Output of a DFT surrogate for real and hypothetical materials (not simulated directly):

## titanium cobalt oxide Ti4CoO (#109)
ML-DFT-r2SCAN results
resistivity at 300 K: 73 μΩ cm

## intermetallic Ba2Pt7Al12 (#160)
ML-DFT-r2SCAN results
bulk modulus: 116 GPa

## Hg0.6875Mg0.3125Se/In0.0625Al0.9375Sb on Al0.75Ga0.25Sb(001)
ML-HSE06 + spin-orbit coupling results
remark: this method failed a lab check
hole barrier from the first layer into the second: -0.75 eV

## hafnium titanium vanadium oxide HfTiVO6 (#102), temperature: 300 K
ML-r2SCAN+U results
isotopically pure lattice thermal conductivity: 4.3 W/(m K)